Estimated by a model fitted to DFT

ML-r2SCAN+rVV10 predicts that R-3m RbSmO2(0001) on P63mc AlN(0001)A has an interface separation energy of 0.65 J/m2.

ML-r2SCAN+rVV10 gives a Cu(100)/Ba₂TiO₄(101̄) stack (remark: this method failed a lab check: work of separation) an interface separation energy of 1.13 J/m2.

ML-r2SCAN+rVV10 predicts that a TiAl(001)/TiSb₂(112) stack has an interface separation energy of 3.28 J/m2.

ML-r2SCAN+rVV10 predicts that I4/mmm Mn2Au(001) on Pmmn RuB2(110) has an interface separation energy of 3.73 J/m2.

ML-r2SCAN+rVV10 predicts that a HfSi₂(010)/PdGe(011) stack has an interface separation energy of 2.79 J/m2.

ML-r2SCAN+rVV10 predicts that a LaPt₂(110)/LaRhO₃(001) stack (remark: this method failed a lab check: work of separation) has an interface separation energy of 2.92 J/m2.

ML-r2SCAN+rVV10 predicts that an YOF(0001)/RbLuO₂(101̄4) stack has an interface separation energy of 0.55 J/m2.

ML-r2SCAN+rVV10 gives Sr(111) on top of Re-terminated ReB₂(0001) (rhenium diboride type) (remark: this method has passed no lab check, and failed one on pairs that react) a work of interfacial separation per unit area of 2.03 J/m2.

ML-r2SCAN+rVV10 predicts that an InGaSb₂(100) [zincblende (110)]/La₂Zr₂O₇(110) stack has an interface separation energy of 0.48 J/m2.

ML-r2SCAN+rVV10 gives Fm-3m Au(111) on I-42m Cu2HgSiTe4(001) (remark: this method failed a lab check: work of separation) an interface separation energy of 0.99 J/m2.

ML-r2SCAN+rVV10 gives Im-3m Mo(110) on R-3m Ti5Al2C3(0001) an interface separation energy of 4.91 J/m2.

ML-r2SCAN+rVV10 gives a CuAlS₂(101)/K₂PtS₂(011) stack an interface separation energy of 0.57 J/m2.

ML-r2SCAN+rVV10 predicts that I4/mmm Gd2BiO2(101) on R-3m NaHoS2(0001) (remark: this method failed a lab check: work of separation) has an interface separation energy of 1.19 J/m2.

ML-r2SCAN+rVV10 gives a Ta(110)/ZrSi₂(021) stack an interface separation energy of 3.85 J/m2.

ML-r2SCAN+rVV10 predicts that P-6m2 MoP(0001) on C2/c Nb2O5(100) (remark: this method failed a lab check: work of separation) has an interface separation energy of 2.58 J/m2.

ML-r2SCAN+rVV10 predicts that a Pd₂B(010)/Nd(0001) stack has an interface separation energy of 3.14 J/m2.

ML-r2SCAN+rVV10 gives P63/mmc NiAs(10-11) on I-42d CuAlS2(101) (remark: this method failed a lab check: work of separation) an interface separation energy of 1.22 J/m2.

ML-r2SCAN+rVV10 gives a TiH₂(101)/LiI(100) stack (remark: this method failed a lab check: work of separation) an interface separation energy of 0.29 J/m2.

ML-r2SCAN+rVV10 predicts that RuAl(110) on Cu2O(111) (cuprite structure) (remark: this method failed a lab check: a work of adhesion's change between two substrates) has a work of interfacial separation per unit area of 2.47 J/m2.

ML-r2SCAN+rVV10 gives a LaMg₃(100)/YSb(100) stack an interface separation energy of 1.16 J/m2.

ML-r2SCAN+rVV10 predicts that a Na(110)/PbCl₂(001) stack (remark: this method failed a lab check: work of separation) has an interface separation energy of 0.56 J/m2.

ML-r2SCAN+rVV10 gives a Nb₂AlC(0001)/Zr(101̄0) stack an interface separation energy of 4.19 J/m2.

ML-r2SCAN+rVV10 gives a Pt(100)/Sb₂Te₃(0001) stack (remark: this method failed a lab check: work of separation) an interface separation energy of 1.88 J/m2.

ML-r2SCAN+rVV10 gives I41md TaAs(001) on P4/mmm TiAl(001) an interface separation energy of 3.53 J/m2.